Calculated results with some random noise added

Formula; System; Method; Remark; E_b (positive means attraction) for (Y_Hf-Liᵢ)′′ from Y_Hf′ + Liᵢ′ [eV]
baddeleyite-type hafnium dioxide; defect pair of Y substituting for Hf and an interstitial Li atom (Y_Hf–Liᵢ); approximate HSE06; "some electrons of Y_Hf–Li_i(-2) may be the host's own; some electrons of Li_i(-1) may be the host's own"; 0.08